ML estimates (not calculations):

Task: estimate the ML-r2SCAN+rVV10 result for monolayer ZrNCl on In(101).
Answer: unrelaxed W_sep 0.3 J m-2

Task: estimate the ML-r2SCAN+rVV10 result for the ML HfS2/VN(100) interface.
Answer: unrelaxed W_sep 0.8 J m-2

Q: What does ML-r2SCAN+rVV10 give for the ML PtTe2/Au(111) interface?
A: The unrelaxed W_sep is 0.9 J m-2.

Q: What does ML-r2SCAN+rVV10 give for the ML ZrSe2/Cu3Au(111) interface?
A: The unrelaxed W_sep is 0.9 J m-2.

Q: What does ML-r2SCAN+rVV10 give for the ML SnS2/Cu3Au(111) interface?
A: The unrelaxed W_sep is 1.3 J m-2.

Task: estimate the ML-r2SCAN+rVV10 result for monolayer HfSe2 on Au(111).
Answer: unrelaxed W_sep 0.6 J m-2

Task: estimate the ML-r2SCAN+rVV10 result for the ML phosphorene/graphite interface.
Answer: unrelaxed W_sep 0.3 J m-2

Task: estimate the ML-r2SCAN+rVV10 result for the ML WSSe (Se side down)/VTe2 interface.
Answer: unrelaxed W_sep 0.3 J m-2

Task: estimate the ML-r2SCAN+rVV10 result for the ML SnS2/ZrSiSe interface.
Answer: unrelaxed W_sep 0.2 J m-2

Task: estimate the ML-r2SCAN+rVV10 result for the ML antimonene/Bi(0001) interface.
Answer: unrelaxed W_sep 0.3 J m-2

Q: What does ML-r2SCAN+rVV10 give for the ML PbI2/RuO2(110) interface?
A: The unrelaxed W_sep is 0.3 J m-2.

Task: estimate the ML-r2SCAN+rVV10 result for the ML SnSe/Cu(110) interface.
Answer: unrelaxed W_sep 1.6 J m-2

Q: What does ML-r2SCAN+rVV10 give for the ML arsenene/Cd(0001) interface?
A: The unrelaxed W_sep is 0.4 J m-2.

Task: estimate the ML-r2SCAN+rVV10 result for the ML ZrSe2/TiS2 interface.
Answer: unrelaxed W_sep 0.2 J m-2

Task: estimate the ML-r2SCAN+rVV10 result for monolayer PdS2 on Au(110).
Answer: unrelaxed W_sep 0.8 J m-2

Task: estimate the ML-r2SCAN+rVV10 result for monolayer PtSe2 on Tl(0001).
Answer: unrelaxed W_sep 0.6 J m-2

Q: What does ML-r2SCAN+rVV10 give for monolayer GaS on TiN(110)?
A: The unrelaxed W_sep is 1.9 J m-2.

Q: What does ML-r2SCAN+rVV10 give for the ML ZrNCl/CuZn(110) interface?
A: The unrelaxed W_sep is 0.3 J m-2.

Task: estimate the ML-r2SCAN+rVV10 result for monolayer WSSe (S side down) on Tl(0001).
Answer: unrelaxed W_sep 0.5 J m-2

Q: What does ML-r2SCAN+rVV10 give for monolayer SnSe on ZrN(100)?
A: The unrelaxed W_sep is 1.3 J m-2.

Task: estimate the ML-r2SCAN+rVV10 result for the ML arsenene/Pt3Sn(111) interface.
Answer: unrelaxed W_sep 1.5 J m-2

Task: estimate the ML-r2SCAN+rVV10 result for the ML antimonene/Ag(111) interface.
Answer: unrelaxed W_sep 0.9 J m-2

Task: estimate the ML-r2SCAN+rVV10 result for the ML MoSe2/Cu(100) interface.
Answer: unrelaxed W_sep 1.0 J m-2

Task: estimate the ML-r2SCAN+rVV10 result for the ML MoSe2/Mg(0001) interface.
Answer: unrelaxed W_sep 0.5 J m-2